Surrogate-model predictions

Task: estimate the ML-estimated r2SCAN+rVV10 result for In(101) on LuIr2(111).
Answer: work of separation 2.68 J/m²

Task: estimate the ML-estimated r2SCAN+rVV10 result for LaNi2(111) on AlN(10-10) (remark: this method failed a lab check: work of separation).
Answer: work of separation 2.05 J/m²

Q: What does ML-estimated r2SCAN+rVV10 give for Ba5Nb4O15(0001) on ilmenite-type CaSnO3(0001)?
A: The work of separation is 1.9 J/m².

Q: What does ML-estimated r2SCAN+rVV10 give for P4/mmm NbRu(101) on Im-3m W(111)?
A: The work of separation is 5.02 J/m².

Q: What does ML-estimated r2SCAN+rVV10 give for Fm-3m K2S(111) on R-3c Ga2O3(10-11)?
A: The work of separation is 1.41 J/m².

Task: estimate the ML-estimated r2SCAN+rVV10 result for YPt2(111) on Ir(111).
Answer: work of separation 4.34 J/m²

Q: What does ML-estimated r2SCAN+rVV10 give for Li3Sb(100) on LiF(100)?
A: The work of separation is 0.53 J/m².

Q: What does ML-estimated r2SCAN+rVV10 give for YZn(100) on RbTmS2(10-14) (remark: this method failed a lab check: work of separation)?
A: The work of separation is 1.48 J/m².

Q: What does ML-estimated r2SCAN+rVV10 give for LaCuO3(11-20) on BaPd(010)?
A: The work of separation is 2.12 J/m².

Task: estimate the ML-estimated r2SCAN+rVV10 result for Cu(111)/Y2SiO5(001) (remark: this method failed a lab check: a work of adhesion's change between two substrates).
Answer: work of separation 0.9 J/m²

Q: What does ML-estimated r2SCAN+rVV10 give for TiH2(101) on V3B2(110)?
A: The work of separation is 3.69 J/m².

Q: What does ML-estimated r2SCAN+rVV10 give for CuSe2(010) on CuAl2(101)?
A: The work of separation is 1.56 J/m².